Formula	Symmetry	Case	Method	Remark	Result
glassy S-Mg (23 at.% Mg, balance S)	-	-	ML-r2SCAN+rVV10	a learned potential made the glass	mass density (ρ) 2.28 g cm⁻³
chiolite-type Na5Fe3F14	P4/mnc, #128	-	ML-HSE	-	electronic contribution to the dielectric constant 2.10
glassy SiTaON (30.7 at.% Si, 5.4 at.% Ta, 41.5 at.% O and 22.3 at.% N)	-	-	ML-r²SCAN	a learned potential made the glass	per-atom formation energy -2.14 eV atom⁻¹
In2GeTe	I-42d	(102) surface	ML-r²SCAN	-	surface energy 0.49 J/m^2
GeAs4O8	F-43m, #216	neutral Ge-site vacancy, germanium chemical potential at its upper limit	ML-r2SCAN+rVV10	-	formation energy E_f 6.66 eV
AlSb/CdSe0.375S0.625 heterojunction, (001) orientation, at the in-plane lattice constant of GaSb	-	-	ML-HSE06 with spin–orbit coupling	this method failed a lab check	VBO (AlSb relative to CdS0.625Se0.375) 1.35 eV
RbNaCd3S4	Cm, #8	migration of the Rb vacancy, ion charge: 2, path: the easiest	ML-HSE06 on a learned potential's paths	-	barrier height for migration 0.85 eV
dicalcium stannate (Ca2SnO4)	P4122, #91	diffusion of interstitial O, path: the easiest	ML-HSE06 on a learned potential's paths	-	barrier height for migration 0.79 eV